Task: estimate the ML-DFT (r2SCAN) result for In3Au8Pd4As (R-3m).
Answer: mean sound speed 1.35 km/s

Task: estimate the ML-DFT (r2SCAN) result for WP2O7 (Pa-3).
Answer: mean sound speed 3.54 km/s

Q: What does ML-DFT (r2SCAN) give for RhFe14Ti (Cmmm)?
A: The mean sound speed is 3.30 km/s.

Task: estimate the ML-r2SCAN+rVV10 result for Na4SrTe3 (I4/mcm).
Answer: mean sound speed 2.26 km/s

Task: estimate the ML-DFT (r2SCAN) result for Pd4Rh5 (I4/mmm).
Answer: mean sound speed 3.17 km/s

Task: estimate the ML-DFT (r2SCAN) result for IrRu5V4 (C2/m).
Answer: mean sound speed 3.79 km/s

Task: estimate the ML-DFT (r2SCAN) result for Nb3Ru2Y3 (Cmcm).
Answer: mean sound speed 2.48 km/s

Q: What does ML-DFT (r2SCAN) give for Ir2Cr3TiC2 (P3m1)?
A: The mean sound speed is 4.05 km/s.

Task: estimate the ML-r2SCAN+rVV10 result for TiSnS3 (P21/m).
Answer: mean sound speed 2.47 km/s

Q: What does ML-DFT (r2SCAN) give for Nb5O6 (P63/mcm)?
A: The mean sound speed is 4.76 km/s.

Task: estimate the ML-DFT (r2SCAN) result for InZnAuMn (I4/mmm).
Answer: mean sound speed 1.75 km/s

Task: estimate the ML-DFT (r2SCAN) result for HfCr3Ge2C2 (P3m1).
Answer: mean sound speed 3.67 km/s